Machine-learning estimates for real and hypothetical materials (not calculations):

formula  space group  case  method  remark  result
TbMg(110) on a TaO2(101) (I4_1/a) substrate, fit 2  -  -  ML-r²SCAN+rVV10 with HSE06 band edges  this method failed a lab check; 4f levels left out  electron barrier 0.5 eV
Br10 Cs1 In2 Tl3  P2_1  -  ML-r²SCAN+rVV10  -  hole mass 3.1 m_e
F7 Li3 Mg2  Amm2  -  ML-HSE06  -  predicted band gap 9.6 eV
LaZn on GaN(0001)  -  -  ML-r²SCAN with HSE06 band edges  this method failed a lab check  electron barrier 0.7 eV
Be3 O5 Si1  P-1  -  ML-r²SCAN  -  electronic permittivity 2.8
amorphous 91.3TiO2·8.7Al2O3  -  -  ML-r²SCAN+rVV10  a learned potential made the glass  formation energy -3.3 eV/atom
As3 Ga1 Hg5 O14  Pnc2  Ga(Hg) center  ML-r²SCAN with HSE06 band edges  further charges may be stable  transition level above valence band (+1/0) 2.2 eV
Au2 Nb2 Pd5 Sc1 Y4  P222_1  -  ML-GGA-PBEsol  -  shear modulus 37 GPa